Estimates, from a fitted model

# ML-estimated thermal conductivity [W/(m K)]; ML-estimated formation enthalpy [eV/atom]; ML-estimated Debye temperature Θ_D [K]; ML-estimated melting point [K]
LiY₀.₉Er₀.₁F₄: 4.74 -4.06 420 1092
LaErS2F2: 2.16 -3.31 348 1837
VAgSe₂: 0.77 -0.60 191 1291
BaAl2SiS6: 1.08 -1.50 310 1398
Yb0.04Sc0.96BO3: 17.9 -3.37 686 1940
CdAs2S4: 1.27 -0.32 203 750
Mg0.93Be0.07Se: 2.74 -1.48 338 1611
RbTaS₃: 0.96 -1.28 195 1259